Approximate values from a learned model for possibly hypothetical materials (not simulated directly).

[ML-r2SCAN] Cs₂LiGaAs₂ (Cmce, #64): vibrational Helmholtz free energy at 1000 K = -472 meV atom⁻¹
[ML-r2SCAN+U] Ca₅Cr₃O₁₂Br (P6₃, #173): vibrational Helmholtz free energy at 1000 K = -246 meV atom⁻¹